Approximate values: calculated results with some random noise added.

Within approximate DFT (r2SCAN), the energy relative to the main interface site (in place of Si, in the sixth atomic layer of Si) for the Si0.5Ge0.5/Si(111) heterostructure with an interfacial Ge or Si atom replaced by Sn (1.95×10¹⁴ per cm²) (remark: the alloy is an ordered stand-in) comes to about 0.03 eV.
Method: approximate PBE0; property: transition level above valence band (0/-2); structure: the Sr-Sr pair (Sr(Hf)–Sr(Hf)) in monoclinic HfO2 (remark: the host may rearrange around Sr_Hf–Sr_Hf(0); the host may rearrange around Sr_Hf–Sr_Hf(-2)); value: 1.8 eV.
With the approximate DFT (r2SCAN) functional, the solute-vacancy binding energy (positive if they attract) for vacancy-assisted diffusion of substitutional In on Al sites in Al works out to 0.17 eV.
The table lists the approximate r²SCAN+rVV10 with HSE06 band edges hole barrier from the lower sheet into the upper for a SrFI/WSe2 heterobilayer (remark: this method failed a lab check: barrier for holes) as 1.76 eV.
In the approximate r²SCAN+rVV10 with HSE06 band edges description of TeO2(101) [P41212] grown on Si2N2O(010) [Cmc21], the valence offset (film less substrate) is 0.87 eV.
[approximate HSE06+SOC] The hole barrier from the first layer into the second for In0.9375Ga0.0625As0.375P0.625/Al0.75In0.25As on InP(001) is 0.23 eV.
The value we adopt for the approximate HSE06+SOC shift of the electron barrier of the P-doped a-Ti0.50Si0.50/Si contact (sample 6, dopant on Si site 1 in the film, coordination 2 Ti + 4 Si) is -0.21 eV.
Entry for substitutional P on Ge or Si sites at the Ge/Si(001) interface (1.69×10¹⁴ per cm²): approximate DFT (r2SCAN) partition energy (inside Ge less inside Si) = about 0.40 eV.
The approximate PBE0 value of the transition level above valence band (+2/+1) for the H-vacancy pair (H(i)–V(Y)) in C-type Y2O3 (remark: the host may rearrange around v_Y–H_i(+2); the host may rearrange around v_Y–H_i(+1)) is 0.8 eV.
The approximate hybrid DFT (HSE06) segregation energy (from the interior of AlN) for the AlN/GaN(0001) heterojunction with an interfacial H interstitial (2.85×10¹⁴ per cm²) is 0.06 eV.
For substitutional P on the Ge site at the GaAs/Ge(001) interface (0.78×10¹⁴ per cm²), the segregation energy (from the interior of Ge) expected from approximate DFT (r2SCAN) is -0.25 eV.
Question: For a (20-21) GB in Ru with S occupying interstitial site 1 and O substituting for Ru at the expanded site, what is the segregation energy per defect in approximate r²SCAN (Ansatz, on a learned potential's structure, grain ang: 16, mesh ang: 48, relaxed ang: 11)? Answer: about -1.12 eV.
For reference, the approximate DFT (r2SCAN) transition level above valence band (+3/+1) for the H-C pair (H(i)–C(O)) in HfZrO4 (Pc, an ordered alloy) is about 2.1 eV.
